Machine-learning estimates, not calculations

Sc(0001) in contact with YTaO₄(1̄11) (M′-fergusonite structure) by estimated r2SCAN+rVV10 (remark: this method failed a lab check: a work of adhesion's change between two substrates) → work of separation 2.15 J/m²
P4/mbm Hf3Si2(100) on P4/mmm TlAlF4(001) by estimated r2SCAN+rVV10 (remark: this method failed a lab check: work of separation) → work of separation 1.36 J/m²
Pm-3m CoAl(100) on Fm-3m Pd(111) by estimated r2SCAN+rVV10 → work of separation 4.77 J/m²
Ca(001) in contact with Ta₂O₅(110) (B-type pentoxide structure) by estimated r2SCAN+rVV10 (remark: this method failed a lab check: a work of adhesion's change between two substrates) → work of separation 1.84 J/m²
Pm-3m YZn(110) on P63/mmc InSe(0001) by estimated r2SCAN+rVV10 (remark: this method failed a lab check: work of separation) → work of separation 1.46 J/m²
cubic PbSe(100) with a NaCl-type NaI(100) overlayer by estimated r2SCAN+rVV10 → work of separation 0.47 J/m²
Y(0001) on Hf-ended HfB2(0001) (aluminium diboride structure) by estimated r2SCAN+rVV10 (remark: this method has passed no lab check, and failed one on pairs that react) → work of separation 3.15 J/m²
orthorhombic VB(010) with a hexagonal WB₂(101̄2) overlayer by estimated r2SCAN+rVV10 → work of separation 5.33 J/m²